| Formula | Space group | Functional | Remark | Highest Γ-point phonon frequency [cm⁻¹] |
|---|---|---|---|---|
| Na$_{2}$MoO$_{2}$F$_{4}$ | P4mm | ML-r2SCAN | without LO-TO splitting | 979 |
| Cu$_{2}$VO$_{4}$(OH) | P-3 | ML-r2SCAN+U | without LO-TO splitting | 3488 |